Machine-learning estimates, not calculations

formula & functional & remark & work of separation [J/m^2] \\
\hline
Mo$_{5}$Si$_{3}$(110) [I4/mcm] grown on ScSi(001) [Cmcm] & surrogate r2SCAN+rVV10 & - & 3 \\
Fddd TiSi2(010) on Pnma NdBO3(100) & surrogate r2SCAN+rVV10 & this method failed a lab check: work of separation & 1.3 \\
VIr$_{3}$(111) [Pm$\bar{3}$m] grown on Nb$_{3}$B$_{4}$(001) [Immm] & surrogate r2SCAN+rVV10 & - & 5 \\
ZnCN$_{2}$(110) [I$\bar{4}$2d] grown on SmSF(001) [P4/nmm] & surrogate r2SCAN+rVV10 & - & 0.4 \\
Er(10$\bar{1}$0) [P6$_{3}$/mmc] grown on Os(10$\bar{1}$1) [P6$_{3}$/mmc] & surrogate r2SCAN+rVV10 & - & 4.5 \\
TmTl(111) [Pm$\bar{3}$m] grown on Li$_{2}$AgSb(110) [F$\bar{4}$3m] & surrogate r2SCAN+rVV10 & this method failed a lab check: work of separation & 1.4 \\
Au(111) [Fm$\bar{3}$m] grown on Pt(111) [Fm$\bar{3}$m] & surrogate r2SCAN+rVV10 & - & 3 \\
Pm-3m ZrRu(100) on I41/amd YSi2(101) & surrogate r2SCAN+rVV10 & - & 4.7 \\
Ti$_{2}$AlN(0001) [P6$_{3}$/mmc] grown on CuGaSe$_{2}$(110) [I$\bar{4}$2d] & surrogate r2SCAN+rVV10 & this method failed a lab check: work of separation & 3 \\
P63/mmc TaS2(0001) on F-43m CuCl(100) & surrogate r2SCAN+rVV10 & this method failed a lab check: work of separation & 0.7 \\
P6322 Ni3N(10-11) on P-62m SrAs(10-10) & surrogate r2SCAN+rVV10 & this method failed a lab check: work of separation & 2.4 \\
Pm-3m ZrRh3(100) on I-42m Cu2ZnGeSe4(001) & surrogate r2SCAN+rVV10 & this method failed a lab check: work of separation & 2.4 \\
Ta$_{2}$Ni(211) [I4/mcm] grown on Ni$_{3}$Si(110) [Pm$\bar{3}$m] & surrogate r2SCAN+rVV10 & - & 5.3 \\
Sm(0001) [P6$_{3}$/mmc] grown on CdCN$_{2}$(01$\bar{1}$2) [R$\bar{3}$m] & surrogate r2SCAN+rVV10 & this method failed a lab check: work of separation & 1.8 \\
Ru(10$\bar{1}$1) [P6$_{3}$/mmc] grown on KCl(110) [Fm$\bar{3}$m] & surrogate r2SCAN+rVV10 & this method failed a lab check: work of separation & 0.6 \\
PbClF(001) [P4/nmm] grown on CuCrO$_{2}$(1$\bar{1}$02) [R$\bar{3}$m] & surrogate r2SCAN+rVV10 & - & 0.6 \\